Estimates for ideal, clean interfaces

{"formula": "hexagonal niobium diboride (10-11) on a hexagonal palladium silicide (0001) substrate", "xc": "surrogate r2SCAN+rVV10", "work of separation [J/m²]": 2.71}
{"formula": "tetragonal magnesium germanium phosphide (101) on a rhombohedral copper gallium oxide (01-12) substrate", "xc": "surrogate r2SCAN+rVV10", "work of separation [J/m²]": 1.16}
{"formula": "cubic aluminum(110) on a cubic calcium(110) substrate", "xc": "surrogate r2SCAN+rVV10", "work of separation [J/m²]": 1.74}
{"formula": "R-3m Al4C3(0001) on I41/amd ZrSiO4(100)", "xc": "surrogate r2SCAN+rVV10", "work of separation [J/m²]": 1.08}
{"formula": "orthorhombic AuSn4(010) on a cubic HfW2(111) substrate", "xc": "surrogate r2SCAN+rVV10", "work of separation [J/m²]": 3.67}
{"formula": "cubic potassium fluoride (100) on a rhombohedral LiRhO2(10-14) substrate", "xc": "surrogate r2SCAN+rVV10", "work of separation [J/m²]": 0.58}
{"formula": "rhombohedral arsenic(0001) on an orthorhombic zirconium disilicide (001) substrate", "xc": "surrogate r2SCAN+rVV10", "work of separation [J/m²]": 0.79}
{"formula": "orthorhombic potassium peroxide (010) on an orthorhombic Rb2P3(001) substrate", "xc": "surrogate r2SCAN+rVV10", "work of separation [J/m²]": 0.58}
{"formula": "cubic mercury polonide (110) on a hexagonal indium nitride (11-20) substrate", "xc": "surrogate r2SCAN+rVV10", "remark": "this method failed a lab check: work of separation", "work of separation [J/m²]": 1.21}
{"formula": "cubic rhodium(111) on a rhombohedral zinc hexafluorostannate (01-12) substrate", "xc": "surrogate r2SCAN+rVV10", "remark": "this method failed a lab check: work of separation", "work of separation [J/m²]": 0.42}
{"formula": "P41212 Ti5Si4(101) on I4/mmm Ca4Bi2O(001)", "xc": "surrogate r2SCAN+rVV10", "remark": "this method failed a lab check: work of separation", "work of separation [J/m²]": 1.16}
{"formula": "tetragonal ruthenium dioxide (110) on a hexagonal zirconium(10-10) substrate", "xc": "surrogate r2SCAN+rVV10", "work of separation [J/m²]": 6.24}